A machine-learned model estimated all of the following values to approximate the stated functional; they are not calculations or measurements. Some random noise has been added.

[estimated r2SCAN] The dopant segregation energy (positive if the dopant prefers the semiconductor interior to every interface site) for the VRh₃/Si(111) interface with Ga substituting for Si (remark: an idealized interface) is -0.8 eV.
The table lists the estimated HSE06 cluster binding energy (isolated neutral vacancy and dopants minus the neutral cluster) for a vacant site bordered by three Zn and one As in substitutional positions in diamond cubic Si (Fd-3m) as 7.31 eV.
Question: For interstitial Co next to interstitial Ti in diamond cubic Si (Fd-3m), what is the pair binding energy (positive means attraction) for neutral pair from neutral constituents in estimated HSE06? Answer: about 1.5 eV.
The neutral-interstitial binding energy obtained with estimated HSE06 for a single Be2V defect in diamond-cubic Ge (Fd-3m) with the Cl_i defect attached is 3.98 eV.
Using estimated HSE06, we find that the binding energy of the added interstitial for the Be4V complex in diamond cubic Si with a single Al interstitial attached (remark: all defects neutral) is 3.3 eV.
Entry for a substitutional Bi atom at the interface that Ge(100) forms with NbPtSi (remark: an idealized interface): estimated r2SCAN segregation energy (minimum dopant energy over interface sites minus its energy within the semiconductor) = -1.66 eV.
The entry for the W(110)/anti-rutile-type Ti₂N(111) boundary decorated with B at a dose of 1.4e15 cm^-2 (remark: this method has passed no lab check, and failed one on pairs that react) records the estimated r²SCAN+rVV10 work of separation (relaxed, with the impurity staying on whichever surface gives the lower energy) as 3.7 J/m².
The short answer is that the estimated r2SCAN segregation energy (energy change on moving the dopant from inside the semiconductor to its most stable interface site) for an interface between Gd₅Si₃ (relaxed from COD 1533596) and Si(111) containing B at an interstitial site (remark: an idealized interface) is -4.1 eV.
Based on estimated r2SCAN, the dopant segregation energy for an extra W atom between lattice sites placed at the PtGe-on-Si(111) interface (remark: an idealized interface) is estimated at -2.41 eV.
Estimated HSE06 binding energy for neutral pair from neutral constituents (positive if bound) for an Y-for-Ge substitution next to a Ca-for-Si substitution in zinc-blende SiGe (F-43m, ordered arrangement of the alloy atoms): 2.6 eV.
The table lists the estimated HSE06 binding energy (positive if they attract) (between neutral defects) for a complex of a Sn substitutional and an interstitial vanadium atom in diamond cubic Si (Fd-3m) as about 0.6 eV.
Method: estimated HSE06; property: complex binding energy (positive means attraction) for neutral pair from neutral constituents; structure: a cadmium substitutional on aluminum neighboring a zirconium interstitial defect in zinc-blende aluminum arsenide (F4̄3m); value: 2.6 eV.
Property: binding energy (positive if they attract) (between neutral defects); system: a defect pair of the Cu interstitial and the W interstitial in hexagonal lanthana; estimated HSE06 value: 0.0 eV.
